Approximate values from a learned model for known or invented materials (not simulated directly).

When Ba3Ge4 [No. 115] is calculated with ML-r2SCAN meta-GGA, the atomization energy per atom is 3.72 eV/atom.
When SrLaAgTeSe2 [No. 63] is calculated with ML-r2SCAN+rVV10, the atomization energy per atom is 4.56 eV/atom.